Estimated by a model fitted to DFT

## LaPd<sub>3</sub>(111) [Pm-3m]/LaMg<sub>2</sub>(111) [Fd-3m] interface
estimated r2SCAN+rVV10 results
work of separation: 2.56 J/m²